Machine-learning estimates, not calculations

magnesium monoxide, complex of a vacancy on the O sublattice and Mg-site Ge
functional: ML-predicted DFT-HSE06
remark: shallow levels aren't counted
transition level above valence band (+3/+2): 1.78 eV

beta-gallium sesquioxide, complex of Ga-site Mg and Ga-site Ba
functional: ML-predicted DFT-HSE06
binding energy (positive if they attract) (Fermi level at the host's own trapped hole's level): 0.11 eV

zinc monoxide, complex of a vacancy on the Zn sublattice and Zn-site B
functional: ML-predicted DFT-HSE06
binding energy (positive if they attract) (B_Zn(+1) + v_Zn(0) → B_Zn–v_Zn(+1)): 0.75 eV

gallium mononitride, complex of a Ga interstitial and Cl at an interstitial site
functional: surrogate DFT-HSE06
remark: shallow levels aren't counted
transition level above valence band (+2/+1): 2.4 eV

monoclinic hafnium(IV) oxide [P21/c, monoclinic], complex of N at an interstitial site and Hf-site Li
functional: ML-estimated DFT-HSE06
binding energy (positive if they attract) (Li_Hf(-3) + N_i(-3) → Li_Hf–N_i(-6)): -1.32 eV

hexagonal boron nitride, complex of B-site Na and B-site Na
functional: estimated DFT-HSE06
binding energy (positive if they attract) (between neutral defects): 2.98 eV

diamond (carbon), complex of Li at an interstitial site and O on a lattice site
functional: ML-predicted DFT-HSE06
binding energy (positive if they attract) (between neutral defects): 4.55 eV

zinc blende SiGe, complex of Si-site Li and Si-site H, modeled as an ordered alloy
functional: surrogate DFT-HSE06
remark: shallow levels aren't counted
transition level above valence band (-2/-3): 0.8 eV

gallium monophosphide, complex of P-site N and Ga-site Cd
functional: ML-predicted DFT-HSE06
binding energy (positive if they attract) (Cd_Ga(-1) + N_P(0) → Cd_Ga–N_P(-1)): 0.41 eV

4H-carborundum, complex of Si-site Pd and C-site O
functional: ML-estimated DFT-HSE06
remark: shallow levels aren't counted
transition level above valence band (+1/0): 1.16 eV

alpha-quartz germanium(IV) oxide [P3121, trigonal], complex of a vacancy on the Ge sublattice and Ge-site Sn
functional: ML-DFT-HSE06
remark: shallow levels aren't counted
transition level above valence band (-2/-4): 4.7 eV

gallium monoarsenide, complex of As-site O and Ga-site Lu
functional: ML-DFT-HSE06
binding energy (positive if they attract) (Lu_Ga(0) + O_As(-1) → Lu_Ga–O_As(-1)): 1.06 eV

tetragonal InGaAs2 [P-4m2, tetragonal], Re hopping between interstitial positions, ordered zinc-blende, doubly positive
functional: ML-DFT-r2SCAN
migration barrier: 0.96 eV

hexagonal La2O3 [P-3m1], C on O's site next to F on O's site
functional: surrogate DFT-HSE06
binding energy (positive if they attract) (C_O(-1) + F_O(+1) → C_O–F_O(0)): 0.15 eV

rutile titanium(IV) oxide, complex of N at an interstitial site and Ti-site La
functional: ML-estimated DFT-HSE06
remark: shallow levels aren't counted
transition level above valence band (+4/+3): 0.28 eV

Si2N2O [Cmc21], Zr on Si's site next to interstitial Na
functional: ML-DFT-HSE06
binding energy (positive if they attract) (Zr_Si(-1) + Na_i(+1) → Zr_Si–Na_i(0)): 1.3 eV

cubic tantalum(IV) carbide [Fm-3m, cubic], C-vacancy-assisted migration of C-site Fe, rock-salt
functional: ML-estimated DFT-r2SCAN
migration barrier: 4.27 eV

germanium, complex of Si on a lattice site and Cl on a lattice site
functional: ML-estimated DFT-HSE06
binding energy (positive if they attract) (between neutral defects): 0.27 eV

2H-WSe2 [P63/mmc], Ga on W's site next to interstitial Be
functional: estimated DFT-HSE06
binding energy (positive if they attract) (Ga_W(-2) + Be_i(+1) → Ga_W–Be_i(-1)): 2.27 eV

aluminium nitride, complex of H at an interstitial site and Al-site Ta
functional: ML-predicted DFT-HSE06
binding energy (positive if they attract) (between neutral defects): 3.46 eV

cadmium(II) telluride, complex of Cd-site Sn and Te-site Si
functional: estimated DFT-HSE06
remark: shallow levels aren't counted
transition level above valence band (0/-2): 1.51 eV

tetragonal tin(IV) oxide [P42/mnm, tetragonal], Sn-vacancy-assisted migration of Sn-site Fe, rutile, net charge -4
functional: surrogate DFT-r2SCAN
migration barrier: 2.5 eV

alpha-quartz SiO2 [P3221], Al on Si's site next to Nb on Si's site
functional: ML-predicted DFT-HSE06
binding energy (positive if they attract) (Al_Si(0) + Nb_Si(+1) → Al_Si–Nb_Si(+1)): 0.32 eV

zinc monoselenide, complex of Zn-site Si and Se-site O
functional: ML-DFT-HSE06
binding energy (positive if they attract) (between neutral defects): 0.71 eV

indium monophosphide, complex of In-site Mn and In-site Mg
functional: ML-DFT-HSE06
remark: shallow levels aren't counted
transition level above valence band (-1/-2): 0.82 eV

β-trisilicon tetranitride, complex of Si-site Ti and Si-site Li
functional: estimated DFT-HSE06
binding energy (positive if they attract) (Li_Si(-2) + Ti_Si(0) → Li_Si–Ti_Si(-2)): 0.38 eV

tetragonal zirconium(IV) silicate [I41/amd, tetragonal], Sn hopping between interstitial positions, zircon-type, net charge 0
functional: estimated DFT-r2SCAN
migration barrier: 0.48 eV

molybdenite (moly disulfide) [P63/mmc, hexagonal], complex of Mo-site Ti and Mo-site Be
functional: ML-predicted DFT-HSE06
binding energy (positive if they attract) (Be_Mo(0) + Ti_Mo(-1) → Be_Mo–Ti_Mo(-1)): 0.77 eV

cubic boron monoarsenide, complex of vanadium at an interstitial site and B-site W
functional: estimated DFT-HSE06
binding energy (positive if they attract) (W_B(+1) + vanadium_i(+1) → W_B–vanadium_i(+2)): 0.27 eV

elemental silicon, complex of a Si interstitial and C on a lattice site
functional: estimated DFT-HSE06
remark: shallow levels aren't counted
transition level above valence band (+2/0): 0.34 eV

monoclinic hafnium zirconate [Pc, monoclinic], complex of Zr-site Li and Zr-site Ca, modeled as an ordered alloy
functional: estimated DFT-HSE06
remark: shallow levels aren't counted
transition level below conduction band (-3/-5): 3.38 eV

cubic diindium trioxide, complex of vanadium at an interstitial site and In-site Ge
functional: estimated DFT-HSE06
binding energy (positive if they attract) (Ge_In(+1) + vanadium_i(+3) → Ge_In–vanadium_i(+4)): -0.59 eV